| Compound | Space group | Functional | Result |
|---|---|---|---|
| Ba2AmNbO6 | Fm-3m | ML-r2SCAN | frequency of the strongest IR mode 412 1/cm |
| TaMo3Si4 | Amm2, #38 | ML-r2SCAN | universal anisotropy 0.227 |
| HfTc2Cr | P1, #1 | ML-r2SCAN | position of the lowest plasmon resonance 11.9 eV |
| InAsB3 | P-1 | ML-r2SCAN+rVV10 | vibrational contribution to the free energy at 100 K 82.8 meV per atom |